ML estimates for possibly hypothetical materials.

Ca2Co3Pd3 (Imm2) was studied in ML-DFT-r2SCAN, where its ωp,max equals 3.75 eV.
Ag5Sn2 (C2/c, #15) was studied in ML-DFT-r2SCAN, where its ωp,max equals 5.86 eV.
Sc4AgAu3 (Pmm2, #25) was studied in ML-DFT-r2SCAN, where its ωp,max equals 3.97 eV.
Within ML-r²SCAN+rVV10, LaYSe2 (R-3m, #166) is found to have an ωp,max of 5.57 eV.